- SiGe (Ge fraction 0.625)/MgSTe (Te fraction 0.25) interface on a (110) Ge substrate: ML-HSE06+SOC (remark: this method failed a lab check) band offset CBM(MgS0.75Te0.25) − CBM(Si0.375Ge0.625) 0.42 eV